Estimated by a model fitted to DFT

compound & functional & interface separation energy [J m-2] \\
\hline
Pmmn TaNi$_{3}$(010) grown on Fd-3m LaMg$_{2}$(100) & ML-r2SCAN+rVV10 & 3.77 \\
Pm-3m SrHg(100) grown on I4/mcm Ni$_{2}$B(101) & ML-r2SCAN+rVV10 & 2.65 \\